Machine-learning estimates, not calculations

When an oxygen vacancy defect next to interstitial lithium (Vac_O–Liᵢ) in sinoite (disilicon dinitride oxide) is calculated with ML-HSE06, the pair binding energy (Vac_O⁰ + Liᵢ¹⁻ → (Vac_O-Liᵢ)¹⁻, > 0 is attractive) is 2.08 eV.

We ran ML-HSE06 on K on Hf's site next to S on O's site in HfZrO4 in Pc (an ordered alloy) and found that its pair binding energy (Fermi level at the conduction band minimum, > 0 is attractive) is 0.45 eV.

When interstitial nitrogen next to interstitial sodium (Nᵢ–Naᵢ) in monoclinic hafnia in P2₁/c is calculated with ML-predicted HSE06, the pair binding energy (Nᵢ³⁺ + Naᵢ¹⁺ → (Nᵢ-Naᵢ)⁴⁺, > 0 is attractive) is -0.19 eV.

When a selenium substitutional on oxygen next to interstitial lithium (Se_O–Liᵢ) in rhombohedral perovskite LAO is calculated with estimated HSE06, the pair binding energy (Se_O⁴⁺ + Liᵢ¹⁺ → (Se_O-Liᵢ)⁵⁺, > 0 is attractive) is -0.24 eV.

When a silicon substitutional on gallium next to interstitial iron (Si_Ga–Feᵢ) in cubic gallium arsenide is calculated with ML-predicted HSE06, the pair binding energy (neutral defects, > 0 is attractive) is 0.08 eV.

We ran estimated HSE06 on nitrogen on a lattice site next to interstitial cobalt (N_C–Coᵢ) in cubic diamond (carbon) and found that its pair binding energy (N_C¹⁻ + Coᵢ⁰ → (N_C-Coᵢ)¹⁻, > 0 is attractive) is 2.36 eV.

When a molybdenum substitutional on aluminum next to interstitial lithium (Mo_Al–Liᵢ) in sapphire (aluminum oxide) is calculated with surrogate HSE06, the pair binding energy (Mo_Al¹⁻ + Liᵢ¹⁻ → (Mo_Al-Liᵢ)²⁻, > 0 is attractive) is 1.8 eV.

When arsenic on a lattice site next to interstitial beryllium (As_Si–Beᵢ) in c-silicon is calculated with ML-HSE06, the pair binding energy (As_Si¹⁺ + Beᵢ⁰ → (As_Si-Beᵢ)¹⁺, > 0 is attractive) is 0.29 eV.

When a lithium substitutional on zinc next to a titanium substitutional on indium (LiZn–TiIn) in IGZO (InGaZnO₄) in P2/m (ordered alloy) is calculated with ML-estimated HSE06, the pair binding energy (neutral defects, > 0 is attractive) is 2.8 eV.

When a nitrogen substitutional on phosphorus next to interstitial copper (N_P–Cuᵢ) in cubic indium phosphide in F4̄3m is calculated with surrogate HSE06, the pair binding energy (Fermi level at the conduction band minimum, > 0 is attractive) is 0.12 eV.

When interstitial chromium next to interstitial hydrogen (Crᵢ–Hᵢ) in calcium fluoride (CaF₂) in Fm3̄m is calculated with ML-estimated HSE06, the pair binding energy (Crᵢ³⁺ + Hᵢ¹⁺ → (Crᵢ-Hᵢ)⁴⁺, > 0 is attractive) is -1.2 eV.

When C on N's site next to Ga on N's site in wurtzite AlN in P63mc is calculated with ML-HSE06, the pair binding energy (C_N⁰ + Ga_N³⁺ → (C_N-Ga_N)³⁺, > 0 is attractive) is 2.65 eV.